Machine-learning estimates for materials that may not exist (not calculations):

ML-r²SCAN+rVV10 and r²SCAN run on Sr3Ca2Hg2Te13 (Cm) finished: frequency of the strongest IR mode = 122 1/cm